Surrogate-model predictions for known or invented materials (not simulated directly):

Task: estimate the ML-r2SCAN+rVV10 result for Nb2O5-La2O3 glass (molar ratio 65:35) (remark: a learned potential made the glass).
Answer: energy of formation -3.2 eV per atom

Q: What does ML-r2SCAN+rVV10 give for Se56Ti25Al19 glass (remark: a learned potential made the glass)?
A: The energy of formation is -1.0 eV per atom.